Machine-learning estimates, not calculations

With ML-r2SCAN+rVV10, we obtain for cubic Mo3Ga(111)/tetragonal CuAu(110) a separation work of 3.6 J/m².

Calculations on cubic Rb2Te(110)/rhombohedral NaLuS2(10-14) with ML-r2SCAN+rVV10 yield a separation work of 0.33 J/m².

With ML-r2SCAN+rVV10, we obtain for tetragonal ZrSiSe(001)/monoclinic Nb2Se3(10-1) a separation work of 0.3 J/m².

Calculations on cubic LuIr2(100)/cubic ZrB12(100) with ML-r2SCAN+rVV10 yield a separation work of 4.87 J/m².